Machine-learning estimates for known or invented materials

We ran ML-DFT (r2SCAN) on trigonal Sr11Ge3Mo8Se3O40 (space group #149) and found that its Debye temperature is 332 K.
We ran ML-DFT (r2SCAN) on orthorhombic Zr2N (space group #62) and found that its Debye temperature is 469 K.
When cubic VCo4Ga3 (space group #229) is calculated with ML-DFT (r2SCAN), the Debye temperature is 478 K.
We ran ML-DFT (r2SCAN) on monoclinic YSiS3 (space group #14) and found that its Debye temperature is 340 K.
We ran ML-DFT (r2SCAN) on WNi4Ba16 (space group P-62m) and found that its Debye temperature is 108 K.
When TaNb2Ru5 (space group Pbam) is calculated with ML-DFT (r2SCAN), the Debye temperature is 415 K.
When CsKCd2Ge2As4 (space group Cmmm) is calculated with ML-r²SCAN+rVV10, the Debye temperature is 209 K.
We ran ML-DFT (r2SCAN) on orthorhombic Y2CoPdAs4 (space group #38) and found that its Debye temperature is 294 K.
We ran ML-DFT (r2SCAN) on tetragonal SrPtGa6 (space group #123) and found that its Debye temperature is 260 K.
When cubic Fe21SnB20 (space group #221) is calculated with ML-DFT (r2SCAN), the Debye temperature is 723 K.
When NbNiGa (space group P63/mmc) is calculated with ML-DFT (r2SCAN), the Debye temperature is 442 K.
We ran ML-DFT (r2SCAN) on Zn3MnVN4 (space group P2) and found that its Debye temperature is 457 K.
When Ca2LaZn (space group Cmcm) is calculated with ML-r²SCAN+rVV10, the Debye temperature is 210 K.
We ran ML-DFT (r2SCAN) on orthorhombic Ti2Rh3Pt3 (space group #47) and found that its Debye temperature is 432 K.
When Ac2VTe4 (space group Cm) is calculated with ML-r²SCAN+rVV10, the Debye temperature is 181 K.
When Cr5Si5P8 (space group Cccm) is calculated with ML-DFT (r2SCAN), the Debye temperature is 707 K.